1. K3NaSn2Ge2P4 (P-1): ML-r²SCAN+rVV10 lattice contribution to the thermal conductivity at 300 K (directional average, single isotope per element, r2SCAN + BTE) 1.0 W/(m·K)
2. Y5LiSe8 (F-43m), at 300 K: ML-r²SCAN+rVV10 κL (isotopically pure) 2.7 W/(m·K)
3. CsScCdSe3 (Cmcm): ML-DFT-r2SCAN lattice contribution to the thermal conductivity at 300 K (directional average, single isotope per element, r2SCAN + BTE) 1.2 W/(m·K)
4. TlHg3Ge3SrSb3Se12 (R3), temperature: 300: ML-r²SCAN+rVV10 lattice contribution to the thermal conductivity at 300 K (directional average, single isotope per element, r2SCAN + BTE) 0.26 W/(m·K)
5. Cs2WSe4 (Pnma), temperature: 300: ML-r²SCAN+rVV10 lattice contribution to the thermal conductivity at 300 K (directional average, single isotope per element, r2SCAN + BTE) 0.3 W/(m·K)
6. CdAl4P4Se (Cm), temperature: 300: ML-r²SCAN+rVV10 lattice contribution to the thermal conductivity at 300 K (directional average, single isotope per element, r2SCAN + BTE) 13 W/(m·K)
7. ZnAs2 (zinc diarsenide) (Pna21), at T = 300 K: ML-DFT-r2SCAN κL (isotopically pure) 11 W/(m·K)
8. CrSn2WO8 (P2/c), temperature: 300: ML-DFT-r2SCAN lattice contribution to the thermal conductivity at 300 K (directional average, single isotope per element, r2SCAN + BTE) 12 W/(m·K)
9. BiAlWO6 (P31c), temperature: 300: ML-DFT-r2SCAN lattice contribution to the thermal conductivity at 300 K (directional average, single isotope per element, r2SCAN + BTE) 2.9 W/(m·K)
10. Ra4Cu2WMoO12 (P4/m), at T = 300 K: ML-DFT-r2SCAN κL (isotopically pure) 2.7 W/(m·K)
11. P2S3 (diphosphorus trisulfide) (Pnn2), temperature: 300: ML-r²SCAN+rVV10 lattice contribution to the thermal conductivity at 300 K (directional average, single isotope per element, r2SCAN + BTE) 4 W/(m·K)
12. Mg3ZnO4 (P-43m), at 300 K: ML-DFT-r2SCAN κL (isotopically pure) 46 W/(m·K)
13. Li2MoO3(TiO3) (P42/nmc), at 300 K: ML-DFT-r2SCAN κL (isotopically pure) 2.8 W/(m·K)
14. MgGa4Te7 (Pmn21), temperature: 300: ML-DFT-r2SCAN lattice contribution to the thermal conductivity at 300 K (directional average, single isotope per element, r2SCAN + BTE) 1.9 W/(m·K)
15. Ba2CaP2 (P1), at 300 K: ML-r²SCAN+rVV10 κL (isotopically pure) 1.2 W/(m·K)
16. Ag3In(PO4)2 (P1), at 300 K: ML-DFT-r2SCAN κL (isotopically pure) 0.9 W/(m·K)